Surrogate-model predictions

Crystal  System  Functional  Charge-conserving binding energy for Cu_Zr(-3) + Ta_Hf(-1) → Cu_Zr–Ta_Hf(-4) [eV]
Hf0.5Zr0.5O2 in hafnia's polar orthorhombic form, with Hf and Zr in alternate (001) planes  Cu on Zr's site next to Ta on Hf's site  ML-estimated HSE06  -0.02